These calculated values have been blurred a little, so none is exact.

According to approximate HSE06, the change in band lineup (Al0.25Ga0.75As minus GaAs) for Al- or Ga-site B at the Al0.25Ga0.75As-on-GaAs(001) interface (1.56×10¹⁴ cm⁻²) equals about 0.02 eV.
The entry for Sn migration by the vacancy mechanism in Ti (P63/mmc, hcp, on Ti's site, paired with a vacancy of Ti) records the approximate r2SCAN three-dimensional diffusion barrier (upper limit) as about 1.64 eV.
What does approximate HSE06 give for the (3+/2+) level relative to the valence band maximum of the v_C-N_C complex in 3C-SiC (F-43m)? about 1.1 eV.
For the interface of In0.5Al0.5As on InP(001), the VBM of In0.5Al0.5As relative to InP expected from approximate HSE06 is about 0.14 eV.
At the approximate r2SCAN (VASP, on a learned potential's structure, coarse mesh) level, the per-defect segregation energy for a (20-23) grain boundary in ruthenium with carbon occupying interstitial position 3 is -1.09 eV.
Based on approximate r2SCAN, the energy change on moving the impurity from bulk silicon to the interface for Ge on (001) Si with N substitution for either Ge or Si at the interface (1.69×10¹⁴ cm⁻²) (remark: another sort of site lies lower) is estimated at 0.0 eV.
